{"formula": "2L-NbRhTe4", "xc": "ML-r2SCAN+rVV10", "remark": "this method failed a lab check", "work of separation [J/m²]": 0.367}
{"formula": "orthorhombic Ba3InSb3", "sg": "Cmm2", "case": "T = 300 K", "xc": "ML-r2SCAN+rVV10", "isotopically pure lattice thermal conductivity [W/(m K)]": 1.11}
{"formula": "triclinic Cu2W4O13", "sg": "P-1", "case": "tungsten vacancy (V_W) diffusion, ion charge: 1, path: the easiest", "xc": "ML-r2SCAN on a learned potential's paths", "migration barrier [eV]": 2.30}
{"formula": "tetragonal Ba9Pt9Pb4", "sg": "I-4m2", "xc": "ML-r2SCAN+rVV10", "shear modulus [GPa]": 18.1}
{"formula": "trigonal BaCu2GeSe4", "sg": "P3121", "case": "Ni_Ge, at the allowed chemical potentials that minimize its formation energy", "xc": "ML-r2SCAN+rVV10 with HSE06 band edges", "remark": "further charges may be stable", "formation energy with Fermi level in mid gap [eV]": 0.76}
{"formula": "monolayer BiOI on Cd(10-10)", "xc": "ML-r2SCAN+rVV10 with HSE06 band edges", "remark": "this method failed a lab check", "electron barrier [eV]": -0.42}
{"formula": "monoclinic SrPa2O6", "sg": "Cc", "xc": "ML-DFT (r2SCAN)", "formation energy [eV/atom]": -3.80}
{"formula": "ScLiS2", "sg": "I-42d", "xc": "ML-HSEsol", "predicted band gap [eV]": 3.79}